LaY3S6 (No. 146) was studied in ML-r2SCAN, where its κ_L (avg., isotopically pure, 300 K, r2SCAN-BTE) equals 4 W/(m·K).
Within ML-HSE06, BiCsO3 (No. 194) is found to have an estimated bandgap energy of 2.6 eV.
Within ML-r2SCAN, Co3La4Ge8 (No. 25) is found to have a plasma frequency ω_p of 2.5 eV.
ScTi2Ge2 (No. 127) was studied in ML-r2SCAN, where its plasma frequency ω_p equals 2.2 eV.
The (10-12) surface of ScLi3Cl6 (No. 193) was studied in ML-r2SCAN+rVV10, where its surface formation energy equals 0.3 J m⁻².
Within ML-r2SCAN, SrZn2Br2F16 (Pmm2) is found to have an electronic contribution to the dielectric constant of 2.5.
Ga4V5 (No. 139) was studied in ML-r2SCAN, where its shear modulus equals 77 GPa.
a-Ba-La-O-N (cation ratio Ba:La = 85:15, N/(N+O) = 0.11) was studied in ML-r2SCAN+rVV10 (remark: a learned potential made the glass), where its energy of formation from the elements equals -2.6 eV per atom.
LiZn (100) (Fd-3m) grown on Ag2O (100) (Pn-3m) was studied in ML-r2SCAN+rVV10 (remark: this method failed a lab check), where its work of separation (WoS) equals 3.3 J m⁻².
The (001) surface of AuAc2Rb3S4 (No. 10) (from the bulk band edges) was studied in ML-HSE06, where its E_vac − E_VBM equals 2.4 eV.
amorphous Sb13Si9P75Se3 was studied in ML-r2SCAN+rVV10 (remark: a learned potential made the glass), where its elastic modulus (E) equals 35 GPa.
amorphous Sc38Ta36La26 oxide was studied in ML-HSE06 (remark: a learned potential made the glass), where its estimated bandgap energy with band tails included equals 5.0 eV.